Surrogate-model predictions

We ran estimated r2SCAN+rVV10 on TiSi-terminated pentatitanium trisilicide (0001) with an AgMg(110) overlayer (remark: this method has passed no lab check, and failed one on pairs that react) and found that its work of separation is 2.15 J m-2.
When an orthorhombic scandium monosilicide (010)/trigonal praseodymium oxysulfide (01-11) junction is calculated with estimated r2SCAN+rVV10 (remark: this method failed a lab check: work of separation), the work of separation is 1.31 J m-2.